Estimates, from a fitted model

indium(III) chloride (InCl₃); ML-estimated static dielectric constant; 7.4
Ce6TeO12; ML-estimated static dielectric constant; 16.8
InZn₂SbO₆; ML-estimated static dielectric constant; 13.5